{"formula": "Li3NbSe4", "sg": "I-43m", "case": "(100) surface", "xc": "ML-DFT-r2SCAN", "ionization potential [eV]": 5.82}
{"formula": "ordered Sn0.625Si0.375", "sg": "P-43m", "case": "(100) surface", "xc": "ML-DFT-r2SCAN", "ionization potential [eV]": 4.73}